Compound, Symmetry, Theory, Energy of formation [eV/atom]
ErNi9Si2, "I4_1/amd, tetragonal", ML-DFT (r2SCAN), -0.47
KRhZnF6, "Imma, orthorhombic", ML-DFT (r2SCAN), -2.38